Surrogate-model predictions for known or invented materials.

Q: What does ML-r2SCAN+rVV10 give for the (102) surface of Ba8B9Sb3As22Se2 in I41/acd?
A: The VBM depth below vacuum is 4.19 eV.

Q: What does ML-DFT (r2SCAN) give for Mn5Al3Ga2 in Pmmn?
A: The ħω_p is 2.77 eV.

Task: estimate the ML-G0W0 with spin-orbit coupling result for Ba₄In₂S₂Se₅ in C2/m.
Answer: estimated band gap 3.40 eV

Q: What does ML-r2SCAN+rVV10 give for KNaLa₃CeIn₃Cl₁₈ in P1?
A: The m_h* is 4.9 mₑ.

Q: What does ML-hybrid DFT (HSE06) give for Li₂MgSiO₄ in Pc?
A: The ε_inf is 2.52.

Q: What does ML-DFT (r2SCAN) give for Au₄AgGa₂ in R3̄m?
A: The E_f is -0.09 eV atom⁻¹.

Task: estimate the ML-hybrid DFT (HSE06) result for Hg₁₆Au₁₅ReO₁₆Te₁₆ in P1.
Answer: estimated band gap 0.00 eV

Task: estimate the ML-DFT (r2SCAN) result for La and Rh on each other's sites in Sr₈Rh₂La₃ in C2/m (charge: 0).
Answer: formation energy of a close antisite pair 2.05 eV

Q: What does ML-HSE06+SOC give for Al0.75Ga0.25Sb/In0.4375Al0.5625P0.625Sb0.375 on GaAs0.125Sb0.875(001) (remark: this method failed a lab check)?
A: The conduction band offset of In₀.₄₃₇₅Al₀.₅₆₂₅P₀.₆₂₅Sb₀.₃₇₅ with respect to Al₀.₇₅Ga₀.₂₅Sb is -0.33 eV.

Q: What does ML-r2SCAN+rVV10 give for InGaSe3 in C2/m (at 300 K)?
A: The lattice contribution to thermal conductivity in the isotopically pure limit is 2.79 W/m·K.

Task: estimate the ML-DFT (r2SCAN) result for a (001) slab of NiAu₂ in I4/mmm.
Answer: surface energy 1.04 J m-2

Task: estimate the ML model of the study of a defect (r2SCAN+rVV10, against HSE06's band edges) result for the Hᵢ defect in Bi₈Se₉S₃ in P1̄ (remark: further charges may be stable).
Answer: defect formation energy at mid-gap under the most favorable growth conditions 0.62 eV

Task: estimate the ML-DFT (r2SCAN) result for MoCo2 in I4/mmm.
Answer: direction-averaged coefficient of linear thermal expansion (CLTE) at room temperature 8.5 ×10⁻⁶ K⁻¹

Q: What does ML-r2SCAN+rVV10 with HSE06 band edges give for orthorhombic SrHfO₃(010) on an orthorhombic Ba₃GeO(010) substrate?
A: The valence band offset of SrHfO₃ with respect to Ba₃GeO is -4.35 eV.

Task: estimate the ML-r2SCAN+rVV10 result for the Cd(0001)/Mo₂C(101) interface (remark: this method failed a lab check).
Answer: reversible work per unit area to separate the interface into two free surfaces 2.22 J m-2

Q: What does ML-DFT (r2SCAN) give for the neutral Va_Mn defect in NbMnNiIr in Pmmm (manganese chemical potential at its upper limit)?
A: The defect formation energy is 2.14 eV.

Task: estimate the ML-r2SCAN+rVV10 result for the Pt₃Sn(111)/monolayer antimonene contact.
Answer: W_ad (unrelaxed) 1.66 J m-2

Q: What does ML-DFT (r2SCAN) give for Sr2Pd6AuGe in C2/m?
A: The ħω_p is 3.45 eV.

Task: estimate the ML-DFT (r2SCAN) result for the (100) surface of DySn2Ge4Mo2W4 in F-43m.
Answer: workfunction 4.14 eV

Task: estimate the ML-r2SCAN with hybrid band edges result for amorphous N0.6Sc0.4O2.1 on GaN (remark: a learned potential made the glass; this method failed a lab check).
Answer: conduction-edge offset (N₀.₆Sc₀.₄O₂.₁ relative to GaN) 2.21 eV

Q: What does ML-r2SCAN+U give for K2MnBAsO6 in P21?
A: The bulk modulus is 45.0 GPa.

Task: estimate the ML-DFT (r2SCAN) result for Cd₂O in P4₂/mmc.
Answer: estimated band gap 0.00 eV

Q: What does ML-DFT (r2SCAN) give for Na₂GeO₃ in C2/c?
A: The isotope-pure κ_ph at room temperature, averaged over directions (BTE, r2SCAN) is 4.0 W/m·K.

Task: estimate the ML-r2SCAN+rVV10 with HSE06 band edges result for tetragonal K₂HgO₂(001) contacted by hexagonal WN(101̄2) (remark: this method failed a lab check).
Answer: Schottky barrier height for electrons 1.91 eV

Task: estimate the ML-HSE06+SOC result for the Ga₀.₃₇₅Al₀.₆₂₅As/Hg₀.₅₆₂₅Zn₀.₁₂₅Mg₀.₃₁₂₅S₀.₈₇₅Se₀.₁₂₅ heterojunction grown on In₀.₆₈₇₅Ga₀.₃₁₂₅P(001) (remark: this method failed a lab check).
Answer: conduction band offset of Hg₀.₅₆₂₅Zn₀.₁₂₅Mg₀.₃₁₂₅S₀.₈₇₅Se₀.₁₂₅ with respect to Al₀.₆₂₅Ga₀.₃₇₅As -1.13 eV

Q: What does ML-r2SCAN with HSE06 band edges give for RhIn/AlGaN₂(0001̄) (remark: this method failed a lab check)?
A: The Schottky barrier height for electrons is 2.87 eV.

Task: estimate the ML-r2SCAN+rVV10 with HSE06 band edges result for tetragonal BaCu₂O₂(100) on a monoclinic TiS₃(001) substrate.
Answer: valence band offset of BaCu₂O₂ with respect to TiS₃ 0.00 eV

Q: What does ML-r2SCAN and r2SCAN+rVV10 give for As₂Te₃ in P1̄?
A: The ε(0) is 15.5.

Task: estimate the ML-DFT (r2SCAN) result for a-Co₇₆Y₁₉N₅ (remark: a learned potential made the glass; the modulus is about 15% above a fully relaxed glass's).
Answer: tensile modulus 101 GPa

Task: estimate the ML-hybrid DFT (HSE06) result for amorphous Al57Sr22Ta21 oxide (remark: a learned potential made the glass).
Answer: estimated electronic band gap taking tail states into account 5.22 eV

Task: estimate the ML-RPBE result for a (101̄6) slab of Ni₄SiC₃ in P6₃/mmc.
Answer: E_ads(O) from RPBE -0.36 eV

Q: What does ML-r2SCAN+rVV10 with HSE06 band edges give for monolayer arsenene on TiSe2 (remark: this method failed a lab check)?
A: The Schottky barrier height for electrons is 1.67 eV.